a-Zr0.8Lu0.2O1.9 on top of ML WS2; ML-r2SCAN with hybrid band edges (remark: a learned potential made the glass; this method failed a lab check); conduction band offset (Zr0.8Lu0.2O1.9 minus WS2): 1.76 eV
a-Ca0.5P0.5O1.5N0.17 on top of GaN; ML-r2SCAN with hybrid band edges (remark: a learned potential made the glass; this method failed a lab check); conduction band offset (Ca0.5P0.5O1.5N0.17 minus GaN): 3.31 eV
a-Nb0.8Ti0.2O2.4 on top of InGaAs2; ML-r2SCAN with hybrid band edges, after melting in r2SCAN (remark: this method failed a lab check); conduction band offset (Nb0.8Ti0.2O2.4 minus InGaAs2): 1.43 eV
a-Zr0.9Ta0.1O2.05 on top of 3C-SiC; ML-r2SCAN with hybrid band edges (remark: a learned potential made the glass; this method failed a lab check); conduction band offset (Zr0.9Ta0.1O2.05 minus 3C-SiC): 1.83 eV
amorphous Sc0.8Hg0.2O1.4 on monolayer MoSe2; ML-r2SCAN with hybrid band edges (remark: a learned potential made the glass; this method failed a lab check); conduction band offset (Sc0.8Hg0.2O1.4 minus MoSe2): 1.54 eV
a-Al0.7Y0.3O1.5 on top of InAlAs2; ML-r2SCAN with hybrid band edges (remark: a learned potential made the glass; this method failed a lab check); conduction band offset (Al0.7Y0.3O1.5 minus InAlAs2): 1.89 eV
a-Zn0.8Zr0.2O1.2 on top of ML WSe2; ML-r2SCAN with hybrid band edges (remark: a learned potential made the glass; this method failed a lab check); conduction band offset (Zn0.8Zr0.2O1.2 minus WSe2): 0.35 eV
amorphous B2Ba2O5 on monolayer WS2; ML-r2SCAN with hybrid band edges (remark: a learned potential made the glass; this method failed a lab check); conduction band offset (B2Ba2O5 minus WS2): 3.34 eV
a-Zn0.8Hf0.2O1.2 on top of 4H-SiC; ML-r2SCAN with hybrid band edges (remark: a learned potential made the glass; this method failed a lab check); conduction band offset (Zn0.8Hf0.2O1.2 minus 4H-SiC): -1.24 eV
a-Be0.7Ti0.3O1.3 on top of Si; ML-r2SCAN with hybrid band edges (remark: a learned potential made the glass; this method failed a lab check); conduction band offset (Be0.7Ti0.3O1.3 minus Si): 0.76 eV
a-In0.6Sc0.4O1.5 on top of InGaAs2; ML-r2SCAN with hybrid band edges (remark: a learned potential made the glass; this method failed a lab check); conduction band offset (In0.6Sc0.4O1.5 minus InGaAs2): 0.59 eV
a-Zr0.9Si0.1O2 on top of Si; ML-r2SCAN with hybrid band edges (remark: a learned potential made the glass; this method failed a lab check); conduction band offset (Zr0.9Si0.1O2 minus Si): 1.19 eV
a-Ca0.9La0.1O1.05 on top of GaN; ML-r2SCAN with hybrid band edges (remark: a learned potential made the glass; this method failed a lab check); conduction band offset (Ca0.9La0.1O1.05 minus GaN): 1.07 eV
a-Ta2O5 on top of SiGe; ML-r2SCAN with hybrid band edges (remark: a learned potential made the glass; this method failed a lab check); conduction band offset (Ta2O5 minus SiGe): 0.94 eV
a-Sr0.7Y0.3O1.15 on top of GaN; ML-r2SCAN with hybrid band edges (remark: a learned potential made the glass; this method failed a lab check); conduction band offset (Sr0.7Y0.3O1.15 minus GaN): 1.22 eV
a-Mg0.8Si0.2O1.2 on top of GaAs; ML-r2SCAN with hybrid band edges (remark: a learned potential made the glass; this method failed a lab check); conduction band offset (Mg0.8Si0.2O1.2 minus GaAs): 2.08 eV
a-Ti0.8Al0.2O1.9 on top of 4H-SiC; ML-r2SCAN with hybrid band edges (remark: a learned potential made the glass; this method failed a lab check); conduction band offset (Ti0.8Al0.2O1.9 minus 4H-SiC): -0.31 eV
a-HoO0.91N0.39 on top of 4H-SiC; ML-r2SCAN with hybrid band edges (remark: a learned potential made the glass; this method failed a lab check; 4f levels left out); conduction band offset (Ho1O0.91N0.39 minus 4H-SiC): -0.41 eV
amorphous Dy0.8Si0.2O1.6 on 4H-SiC; ML-r2SCAN with hybrid band edges (remark: a learned potential made the glass; this method failed a lab check; 4f levels left out); conduction band offset (Dy0.8Si0.2O1.6 minus 4H-SiC): 0.64 eV
a-Al0.7Sn0.3O1.2N0.3 on top of 4H-SiC; ML-r2SCAN with hybrid band edges (remark: a learned potential made the glass; this method failed a lab check); conduction band offset (Al0.7Sn0.3O1.2N0.3 minus 4H-SiC): -0.84 eV
a-Nd0.6Hf0.4O1.7 on top of 4H-SiC; ML-r2SCAN with hybrid band edges (remark: a learned potential made the glass; this method failed a lab check; 4f levels left out); conduction band offset (Nd0.6Hf0.4O1.7 minus 4H-SiC): 0.30 eV
a-P2Si2O9 on top of 4H-SiC; ML-r2SCAN with hybrid band edges (remark: a learned potential made the glass; this method failed a lab check); conduction band offset (P2Si2O9 minus 4H-SiC): 4.16 eV
a-Tb2O3 on top of ML WSe2; ML-r2SCAN with hybrid band edges (remark: a learned potential made the glass; this method failed a lab check; 4f levels left out); conduction band offset (Tb2O3 minus WSe2): 2.51 eV
amorphous Sc2Zn2O5 on Si; ML-r2SCAN with hybrid band edges (remark: a learned potential made the glass; this method failed a lab check); conduction band offset (Sc2Zn2O5 minus Si): 0.64 eV
a-Ga2Zr2O7 on top of 3C-SiC; ML-r2SCAN with hybrid band edges (remark: a learned potential made the glass; this method failed a lab check); conduction band offset (Ga2Zr2O7 minus 3C-SiC): 1.52 eV
a-Si0.6Ti0.4O2 on top of SiGe; ML-r2SCAN with hybrid band edges (remark: a learned potential made the glass; this method failed a lab check); conduction band offset (Si0.6Ti0.4O2 minus SiGe): 1.49 eV
a-DyGaO3 on top of GaN; ML-r2SCAN with hybrid band edges (remark: a learned potential made the glass; this method failed a lab check; 4f levels left out); conduction band offset (DyGaO3 minus GaN): 0.96 eV
a-Si0.9Mg0.1O1.9 on top of ML WSe2; ML-r2SCAN with hybrid band edges (remark: a learned potential made the glass; this method failed a lab check); conduction band offset (Si0.9Mg0.1O1.9 minus WSe2): 2.14 eV
a-In0.6Al0.4O1.5 on top of InP; ML-r2SCAN with hybrid band edges, after melting in r2SCAN (remark: this method failed a lab check); conduction band offset (In0.6Al0.4O1.5 minus InP): 0.17 eV
a-SrZrO3 on top of 4H-SiC; ML-r2SCAN with hybrid band edges (remark: a learned potential made the glass; this method failed a lab check); conduction band offset (SrZrO3 minus 4H-SiC): 0.11 eV
a-AlDyO3 on top of ML MoSe2; ML-r2SCAN with hybrid band edges (remark: a learned potential made the glass; this method failed a lab check; 4f levels left out); conduction band offset (AlDyO3 minus MoSe2): 2.63 eV
a-Si0.8Al0.2O1.63N0.18 on top of GaN; ML-r2SCAN with hybrid band edges (remark: a learned potential made the glass; this method failed a lab check); conduction band offset (Si0.8Al0.2O1.63N0.18 minus GaN): 3.79 eV